Estimates for ideal, clean interfaces

At the estimated r2SCAN+rVV10 level, Im-3m Li(111) on P63/mmc Hf3Al3C5(0001) shows a separation work of 1.68 J/m2.